Calculated results with some random noise added

* 4H-SiC, As on Si's site next to interstitial F: approximate HSE06 binding energy (positive if they attract) (As_Si(+1) + F_i(-1) → As_Si–F_i(0)) 0.67 eV
* cubic diamond (C), 1NN complex of substitutional S on the C site with As on the C sublattice: approximate HSE06 (remark: As_C–S_C(0) has rearranged away from the named sites; the host may rearrange around As_C–S_C(0); As_C–S_C(-1) has rearranged away from the named sites; the host may rearrange around As_C–S_C(-1)) 0/-1 level, VBM-referenced 3.03 eV
* hexagonal La2O3, one Zr atom in place of a host La atom as a nearest neighbour of a vacancy on the La sublattice: approximate HSE06 (remark: the host may rearrange around Zr_La–v_La(0); the host may rearrange around v_La(-1)) defect-pair binding energy for Zr_La(+1) + v_La(-1) → Zr_La–v_La(0) 1.06 eV
* sapphire (Al2O3), carbon atom occupying an aluminum site paired with a lanthanum atom occupying an aluminum site: approximate HSE06 binding energy for all-neutral constituents 0.42 eV
* HfZrO4 in Pc, substitutional nitrogen on the oxygen sublattice next to tantalum on the hafnium site, an ordered alloy: approximate HSE06 (remark: some electrons of N_O–Ta_Hf(-4) may be the host's own; some electrons of Ta_Hf(-3) may be the host's own) charge-conserving binding energy for N_O(-1) + Ta_Hf(-3) → N_O–Ta_Hf(-4) -0.4 eV
* GaAs, substitutional N on the As sublattice diffusing with a As vacancy in charge state -1, zinc-blende: approximate r2SCAN (remark: The lowest form's or the saddle's largest moves, in the smaller cell and then in HSE06, add up to over 0.8 Å, so HSE06's value is less sure) activation energy for migration (in all three dimensions) 1.78 eV
* bulk 2H-WSe2, He in interstitial configuration in the 0 charge state: approximate r2SCAN rate-limiting migration barrier (within the (0 0 1) plane) 0.92 eV
* monoclinic HfO2 in P21/c, Lu in place of one Hf atom paired with the O vacancy: approximate HSE06 energy gain upon Lu_Hf(-1) + v_O(-1) → Lu_Hf–v_O(-2) -0.27 eV
* β-Ga2O3, nearest-neighbour configuration of the Cl-on-O substitution and a single N atom replacing O: approximate HSE06 (remark: Cl_O–N_O(+4) may not be converged) binding energy at E_F = the host's own trapped hole's level -2.58 eV
* bulk 2H-WS2, diffusing Li interstitials with charge +1: approximate r2SCAN diffusion barrier (within the (0 0 1) plane) 0.95 eV
* alpha-quartz SiO2, Mg_Si-Mg_Si pair: approximate HSE06 (remark: Mg_Si–Mg_Si(-3) may not be converged; Mg_Si–Mg_Si can rearrange into a lower defect) binding energy (positive if they attract) (Mg_Si(-2) + Mg_Si(-1) → Mg_Si–Mg_Si(-3)) -1.1 eV
* wurtzite AlN, S on N's site next to Zr on Al's site: approximate HSE06 energy released by the reaction S_N(+1) + Zr_Al(-1) → S_N–Zr_Al(0) 1.64 eV
* quartz-type GeO2, Si occupying one Ge site next to a vacant Ge site: approximate HSE06 (remark: Si_Ge–v_Ge(0) has rearranged away from the named sites; the host may rearrange around Si_Ge–v_Ge(0); the host may rearrange around Si_Ge–v_Ge(-2); Si_Ge–v_Ge can rearrange into a lower defect) thermodynamic charge transition level (0/-2) from the valence band 3.61 eV
* MgO in Fm-3m, Sn interstitial in the +2 charge state, rock-salt: approximate HSE06 activation energy for migration (in all three dimensions) 1.68 eV
* SiGe, ordered as zinc blende (the real alloy is random), diffusing N interstitials in charge state -1: approximate HSE06 migration energy (in all three dimensions) 0.97 eV
* zinc-blende InP in F-43m, complex of Se at a P site and Sn in place of one In atom: approximate HSE06 binding energy (positive if they attract) (Se_P(+1) + Sn_In(+1) + 2 e⁻ → Se_P–Sn_In(0)) -0.21 eV
* Y2O3, Ni on interstitial sites [+2], bixbyite, unpaired electrons: 2: approximate r2SCAN migration barrier (in all three dimensions) 1.47 eV
* CaF2 in Fm-3m, complex of substitutional yttrium on the calcium sublattice and yttrium in place of one calcium atom: approximate HSE06 (remark: the host may rearrange around Y_Ca–Y_Ca(0); the host may rearrange around Y_Ca–Y_Ca(-1)) transition level for 0/-1 relative to the VBM 9.13 eV
* TiO2 in P42/mnm, Hf_i in the +4 charge state, rutile: approximate r2SCAN (remark: In r2SCAN a form with the displaced host atom further from the guest, or the host further rearranged, lies up to 0.6 eV below the lowest compact form) activation energy for migration (along [0 0 1]) 1.49 eV
* bixbyite In2O3, N on the O sublattice immediately neighbouring Mg on the In sublattice: approximate HSE06 binding energy (positive if they attract) (Mg_In(-1) + N_O(+2) → Mg_In–N_O(+1)) 1.68 eV
* C54 TiSi2, Ag_Ti–V_Ti complex: approximate r2SCAN kinetic barrier to long-range diffusion (along [0 1 1]) 4.49 eV
* m-ZrO2, vacant oxygen site next to a V_O vacancy: approximate HSE06 ε(+4/+3) referenced to the valence band edge 3.24 eV
* silicon, Se-on-Si substitution with a single Bi atom replacing Si as its nearest neighbour: approximate HSE06 reaction energy gain for Bi_Si(0) + Se_Si(0) → Bi_Si–Se_Si(0) 0.99 eV
* wurtzite BeO in P63mc, Li at a site normally held by Be next to Li on the Be sublattice: approximate HSE06 +1/0 thermodynamic level (from VBM) -0.63 eV